At the ML-r2SCAN+rVV10 level, tetragonal HfO2(101) on a VNi3(112) substrate (remark: this method failed a lab check) shows a W_sep of 2.52 J/m2.
At the ML-r2SCAN+rVV10 level, CaTe(100) on a Cu(110) substrate (remark: this method failed a lab check) shows a W_sep of 1.23 J/m2.
According to ML-r2SCAN+rVV10, Pnma GdScO3(100) on P42/mnm ZnF2(100) (remark: this method failed a lab check) has a W_sep of 2.09 J/m2.
According to ML-r2SCAN+rVV10, V(110) on a K2UO4(001) substrate (remark: this method failed a lab check) has a W_sep of 1.42 J/m2.